Estimated by a model fitted to DFT

{"formula": "rutile SnO2", "sg": "P42/mnm", "case": "N on O's site next to Si on Sn's site", "xc": "ML-predicted HSE06", "pairing energy for N_O^••• + Si_Sn^× ⇌ (N_O–Si_Sn)^••• (positive if bound) [eV]": 1.78}
{"formula": "bixbyite Y2O3", "sg": "Ia-3, cubic", "case": "vacancy-mediated niobium diffusion on the yttrium sublattice, doubly negative", "xc": "surrogate HSE06", "migration barrier [eV]": 3.16}